Wherever a method is named below, the value is a machine-learned estimate of what it would give, not a calculation or measurement. Some random noise has been added.

For the neutral-interstitial binding energy of Ni at an interstitial site attached to the dopant-decorated vacancy Be4V in Ge, surrogate HSE06 yields about 1.7 eV.
The entry for an interstitial F atom where Zr meets Si(111) (remark: an idealized interface) records the surrogate r2SCAN interface segregation energy as about -2.94 eV.
Here the segregation energy per atom (most stable interface position minus a position inside the semiconductor) for Mo (bcc) on SiGe(110) with the Cu interstitial at the interface (remark: an idealized interface) is given by surrogate r2SCAN as -2.3 eV.
Going by surrogate r2SCAN, the separation energy per unit area (after relaxation, impurity kept on the side that minimizes the energy) for VC(001) (rock salt structure) coated with Au(001), with 10.6 atoms/nm² of Cr at the boundary (remark: not checked against measurements) should be 2.7 J/m².
The surrogate HSE06 data give the neutral-state binding energy for the first-neighbour pair formed by substitutional Zn on the La site and one N atom in place of a host O atom in hexagonal La2O3 as 0.6 eV.
The predicted film-substrate work of separation (including relaxation, with the impurity remaining on the surface where it is more stable) for a layer of Cu3Au(111) on a substrate of rutile-type IrO2(110) with 5.0e14 atoms/cm² of Cl sandwiched between them (remark: not checked against measurements), using surrogate r2SCAN, is about 0.7 J/m².
For reference, the surrogate HSE06 neutral-pair binding energy for SiGe, ordered as zinc blende (the real alloy is random) with one Pt atom in an interstitial position sitting right next to a single Nb interstitial is 1.04 eV.
The surrogate r2SCAN functional places the segregation energy (energy change on moving the dopant from inside the semiconductor to its most stable interface site) for S at an interstitial site at the Ge(110) face beneath a layer of Sc (hcp) (remark: an idealized interface) at about -3.87 eV.
For the Zn_Si substitutional defect at the CuGa2 (relaxed from COD 1524302)/Si(111) interface (remark: an idealized interface), surrogate r2SCAN gives the interface segregation energy (referenced to the dopant inside the semiconductor, negative if the best interface site attracts it) as -0.61 eV.
In the case of interstitial Mn at the interface of Si(110) with an overlayer of Rh2Sb (relaxed from COD 7222905) (remark: an idealized interface), the segregation energy (best interface site versus semiconductor bulk, negative values favour pile-up) from surrogate r2SCAN is -1.60 eV.
The surrogate r2SCAN value of the bulk-to-interface transfer energy (dopant energy at the best interface site minus that in the semiconductor) for As occupying one Si site at the Si(110) face beneath a layer of CuAl (remark: an idealized interface) is about -1.37 eV.
